Estimated by a model fitted to DFT

Q: What does ML-estimated HSE give for a C_Hf-In_Hf pair in m-HfO₂ (remark: shallow levels aren't counted)?
A: The charge-state transition level (3−/5−) referenced to the VBM is 5.24 eV.

Task: estimate the ML-estimated HSE result for Se on O's site next to Si on Al's site in alpha-Al2O3 in R-3c (remark: shallow levels aren't counted).
Answer: charge-state transition level (2−/3−) referenced to the VBM 7.74 eV

Task: estimate the ML-predicted HSE result for a P_O-Zr_Si pair in α-quartz SiO₂ in P3₂21 (remark: shallow levels aren't counted).
Answer: charge-state transition level (2+/1+) referenced to the VBM 1.72 eV

Task: estimate the ML-HSE result for Sn on C's site next to Ti on Si's site in 4H-SiC in P63mc.
Answer: binding energy (positive = bound) for (Sn_C–Ti_Si)• from Sn_C• + Ti_Si× 0.79 eV